Surrogate-model predictions

Calculations on P migration by the interstitial mechanism in Al2O3 [R-3c] (corundum, charge +3) with surrogate DFT-HSE06 yield a migration barrier of 2.96 eV.